Provenance: each value below was estimated by a machine-learned model emulating the named method, and none was calculated or measured. Some random noise has been added.

Question: For the Mo_W–Pt_W center in 2H-tungsten diselenide, what is the binding energy (neutral defects, energy released on pairing) in ML-predicted HSE06 hybrid DFT? Answer: about 0.49 eV.
Note on W(110) on TiN(110) (rock salt type) with 6.6 Mg atoms per square nanometre trapped beneath the film (remark: not checked against measurements): relaxed work of adhesion with ML-predicted r2SCAN meta-GGA is about 2.3 J/m2.
If you need the best-site segregation energy (interface minus semiconductor interior) for substitutional Te at the Au₃Zn (relaxed from COD 1510522)/Si(111) interface (remark: an idealized interface), ML-predicted r2SCAN meta-GGA gives -1.74 eV.
In ML-predicted HSE06 hybrid DFT, the binding energy of the added interstitial associated with a vacancy with three Al on neighbouring lattice sites in diamond cubic Si (Fd-3m) with the N interstitial attached (remark: all defects neutral) is about 4.7 eV.
When an interface holding a sheet density of 5.1e14 H atoms per cm² between Ni(001) and PtCoO₂(011̄2) (delafossite type) (remark: not checked against measurements) is treated with ML-predicted r2SCAN meta-GGA, the relaxed separation work (lower of the values for leaving the impurity on the film or on the substrate) is about 2.07 J/m2.
With the ML-predicted HSE06 hybrid DFT functional, the binding energy E_b (neutral pair from neutral constituents, energy released on pairing) for a vacancy of B next to N on As's site in cubic BAs (F-43m) works out to 2.4 eV.
Method: ML-predicted HSE06 hybrid DFT; property: interstitial-to-cluster binding energy; structure: germanium containing an extra Mo atom between lattice sites attached to the dopant-decorated vacancy C4V (remark: all defects neutral); value: 4.0 eV.
Q: What is the ML-predicted r2SCAN meta-GGA relaxed film-substrate work of separation for CuZn(110) in contact with ZrN(001) (rock salt type) across an interface containing Cl at 3.2 atoms per nm² (remark: not checked against measurements)? A: about 0.3 J/m2.
The ML-predicted r2SCAN meta-GGA value of the interface segregation energy for Li at an interstitial site at the interface of TaRu (relaxed from COD 1523017) on Ge(001) (remark: an idealized interface) is -0.13 eV.
Here the interface segregation energy (referenced to the dopant inside the semiconductor, negative if the best interface site attracts it) for the P-on-Si substitution located at the SiGe(110)/V₃Ge boundary (remark: an idealized interface) is given by ML-predicted r2SCAN meta-GGA as -1.4 eV.
The entry for the Ag-C pair (Ag_Sn–Cᵢ) in rutile tin(IV) oxide (No. 136) records the ML-predicted HSE06 hybrid DFT complex binding energy (neutral defects, isolated defects minus complex) as 3.6 eV.
The ML-predicted r2SCAN meta-GGA interfacial segregation energy (energy at the preferred interface site, taking the semiconductor interior as zero) for the Pd interstitial at an interface site in the a-Al₂Si₂O₇/Ge(001) stack (remark: an idealized interface; a learned potential made the glass) is -1.1 eV.
Note that the ML-predicted HSE06 hybrid DFT cumulative binding energy for the vacancy-dopant cluster S2SiV in diamond-cubic Ge (Fd-3m) (remark: all defects neutral) is 4.31 eV.
